Surrogate-model predictions for possibly hypothetical materials.

With ML-r²SCAN, we obtain for amorphous Ta55Si45 oxide (remark: a learned potential made the glass) a predicted Eg (with band tails) of 3.93 eV.